Compound  Space group  Method  Predicted energy band gap [eV]
La$_{6}$CAs$_{2}$  C2/m  ML-r²SCAN  0.0
CoNi$_{3}$Ag$_{4}$P$_{16}$O$_{48}$  C2/c  ML-r²SCAN+U  0.1
Ca$_{7}$SnGe$_{8}$F$_{48}$  Cc  ML-r²SCAN+U  4.9
rubidium copper thorium telluride (RbCuThTe$_{3}$)  Cmcm  ML-r²SCAN+rVV10  1.4